## P6₃mc CdS(112̄0) contacted by Fm3̄m HoTe(100)
ML-r²SCAN+rVV10 with HSE06 band edges results
remark: this method failed a lab check; 4f levels left out
electron barrier: -0.1 eV

## R3̄m NaLuS₂(101̄4) contacted by Fm3̄m Co₂MnGe(100), fit 3
ML-r²SCAN+rVV10 with HSE06 band edges results
remark: this method failed a lab check
electron barrier: 0.7 eV

## Pnma Co2Si(101) on Fm-3m Mg2Ge(111)
ML-r²SCAN+rVV10 with HSE06 band edges results
remark: this method failed a lab check
electron barrier: 0.0 eV

## Pbam Bi₂Al₄O₉(010) contacted by P6₃/mmc Zr(0001)
ML-r²SCAN+rVV10 with HSE06 band edges results
remark: this method failed a lab check
electron barrier: 0.5 eV

## C2/c CaGa₄O₇(201̄) contacted by R32 Ni₃Se₂(011̄2)
ML-r²SCAN+rVV10 with HSE06 band edges results
remark: this method failed a lab check
electron barrier: 1.8 eV

## R3̄c AlF₃(011̄2) contacted by Pm3̄m TiRu(110)
ML-r²SCAN+rVV10 with HSE06 band edges results
remark: this method failed a lab check
electron barrier: 3.3 eV

## R3m InGaZnO₄(112̄0) contacted by I4/mmm In(101)
ML-r²SCAN+rVV10 with HSE06 band edges results
remark: this method failed a lab check
electron barrier: 0.1 eV

## P213 RhSi(110) on P4/nmm Bi2OS2(001)
ML-r²SCAN+rVV10 with HSE06 band edges results
remark: this method failed a lab check
electron barrier: -0.3 eV

## Fm-3m Ac(100) on I-42m Cu2HgSiTe4(001)
ML-r²SCAN+rVV10 with HSE06 band edges results
remark: this method failed a lab check
electron barrier: 0.4 eV

## P4̄2₁m BaTe₃(100) contacted by Fd3̄m Bi₂Ru₂O₇(110)
ML-r²SCAN+rVV10 with HSE06 band edges results
remark: this method failed a lab check
electron barrier: 0.6 eV

## P6₃/mmc InGaO₃(0001) contacted by P6̄m2 MoC(101̄0), fit 2
ML-r²SCAN+rVV10 with HSE06 band edges results
remark: this method failed a lab check
electron barrier: 0.1 eV

## Fm-3m Pt(100) on I-42m NiSi3P4(100)
ML-r²SCAN+rVV10 with HSE06 band edges results
remark: this method failed a lab check
electron barrier: 0.6 eV

## Fm3̄m GeTe(100) contacted by P6₃/mmc Tm(0001)
ML-r²SCAN+rVV10 with HSE06 band edges results
remark: this method failed a lab check; 4f levels left out
electron barrier: 0.3 eV

## Cmcm TaB(010) on I-42d SiO2(101)
ML-r²SCAN+rVV10 with HSE06 band edges results
remark: this method failed a lab check
electron barrier: 2.9 eV

## Ima2 Ca₂Al₂O₅(010) contacted by P2₁3 PdGa(111)
ML-r²SCAN+rVV10 with HSE06 band edges results
remark: this method failed a lab check
electron barrier: 2.1 eV

## I4₁/a CaZnF₄(001) contacted by Imm2 Cu₂SnTe₃(010)
ML-r²SCAN+rVV10 with HSE06 band edges results
remark: this method failed a lab check
electron barrier: 2.0 eV

## P3̄m1 MgCl₂(0001) contacted by Fm3̄m Pd(100)
ML-r²SCAN+rVV10 with HSE06 band edges results
remark: this method failed a lab check
electron barrier: 2.3 eV

## Fm3̄m SnTe(110) contacted by Fd3̄m TiW(110) [bcc (110)]
ML-r²SCAN+rVV10 with HSE06 band edges results
remark: this method failed a lab check
electron barrier: 0.2 eV

## P63/mmc Ti2AlN(0001) on Pm-3m ScF3(110)
ML-r²SCAN+rVV10 with HSE06 band edges results
remark: this method failed a lab check
electron barrier: 1.8 eV

## F4̄3m AlSb(110) contacted by Pnma NiSi(111)
ML-r²SCAN+rVV10 with HSE06 band edges results
remark: this method failed a lab check
electron barrier: 1.0 eV

## Fd3̄m La₂Hf₂O₇(110) contacted by C2/m NbTe₂(101̄)
ML-r²SCAN+rVV10 with HSE06 band edges results
remark: this method failed a lab check
electron barrier: 3.1 eV

## I4̄2d MgGeAs₂(001) contacted by P3̄m1 Sb₂Te(0001)
ML-r²SCAN+rVV10 with HSE06 band edges results
remark: this method failed a lab check
electron barrier: 0.9 eV

## C2/m Lu₂Ge₂O₇(110) contacted by P4/mmm FePt(001)
ML-r²SCAN+rVV10 with HSE06 band edges results
remark: this method failed a lab check
electron barrier: 1.1 eV

## P4/nmm TaMoN(001) on I41/a BaAu2O4(100)
ML-r²SCAN+rVV10 with HSE06 band edges results
remark: this method failed a lab check
electron barrier: 1.2 eV